Estimates from a network trained on simulations for materials that may not exist (not simulated directly).

ML-r²SCAN gives a neutral vacant cesium site (VCs) in orthorhombic Cs2ZnSiTe4 [Fddd, #70] (μ_Cs at the Cs-rich limit) a formation energy of 3.50 eV.
ML-r²SCAN gives hexagonal MgZnCoSiIr6 [P-62m, #189] a formation energy of -0.22 eV/atom.
ML-HSE06, on the structure from r2SCAN+U gives BiTaO4 [P2/c] an electronic permittivity of 5.30.
ML-HSE06 predicts that the (10-2) facet of monoclinic Hg2O(NO3) [P2_1/c, #14] (from the bulk band edges) has an ionization potential of 7.39 eV.
ML-r²SCAN gives trigonal NaLi2CeSb2 [P-3m1, #164] an electronic permittivity by r2SCAN of 11.7.
ML-r2SCAN+rVV10 predicts that bilayer Zr5Sb2S4 (remark: this method failed a lab check) has a work of separation of 0.398 J/m².
ML-r2SCAN+rVV10 with HSE06 band edges predicts that tetragonal BaSe3(100) with a cubic GeTe(110) overlayer has a valence offset (film less substrate) of 1.46 eV.
ML-r²SCAN predicts that the interface between HfY and a-ZrO2, interfacial oxygen 2 nm⁻² (remark: a learned potential made the glass; this method failed a lab check) has an effective work function of 3.52 eV.
ML-r2SCAN+rVV10 gives Zn3Cd5Hg2Te5Se5 [I212121] a bulk modulus of 50.4 GPa.
ML-r²SCAN gives crystalline Re3Zn on amorphous SiO2 (remark: a learned potential made the glass) a unrelaxed work of separation of 0.86 J/m².
ML-r²SCAN predicts that trigonal KLiSeO4 [P31c, #159] has an electronic permittivity of 2.33.
ML-r²SCAN gives orthorhombic Ca5Lu2O8 [Immm, #71] a shear modulus of 75 GPa.